# Learned estimates of DFT results (not simulated directly)

| Crystal | Symmetry | Case | Method | Remark | Result |
|---|---|---|---|---|---|
| FeTcB2W3 | #127 | - | ML-DFT-r2SCAN | - | plasma energy 3.3 eV |
| ordered InSe0.25S0.75 | #31 | - | ML-HSE06, on the structure from r2SCAN+rVV10 | - | high-frequency dielectric constant (HSE06) 6.5 |
| Ca2(GeO3)F2 | #60 | - | ML-DFT-HSE06 | - | ε∞ 2.6 |
| Y2Cu4SnGe3 | #115 | - | ML-DFT-r2SCAN | - | formation energy per atom -0.5 eV per atom |
| CaMgP2Se6 bilayer | - | - | ML-r2SCAN+rVV10 | this method failed a lab check | work of separation 0.22 J/m2 |
| Y3RuBi | P21/m | (101) surface | an ML model of the study of adsorption in HSE06+D4 (starting from r2SCAN's structures) | - | energy of adsorption of hydrogen from D4-corrected HSE06 -1.2 eV |
| Pt2Cu3At3 | P-421m | (101) surface | ML-RPBE | - | CO adsorption energy (RPBE) -1.2 eV |
| AlTi4N3(0001) [P63/mmc] on top of SrTiO3(110) [Pm-3m] | - | - | ML-r2SCAN+rVV10 with HSE06 band edges | this method failed a lab check | n-SBH 0.0 eV |
| MgScZnNi2 | #71 | - | ML-DFT-r2SCAN | - | modulus of rigidity (G) 41 GPa |
| Sb2Se3(100) [Pnma] covered by CoAl(110) [Pm-3m] | - | - | ML-r2SCAN+rVV10 | this method failed a lab check | work of separation 1.5 J/m2 |
| RuAl(110) on PbF2(110) (fluorite structure) | - | - | ML-r2SCAN+rVV10 with HSE06 band edges | - | n-SBH 2.3 eV |
| Nb2Al14VFePd10 | #187 | - | ML-DFT-r2SCAN | without LO-TO splitting | highest-frequency Γ mode without LO–TO splitting 377 cm^-1 |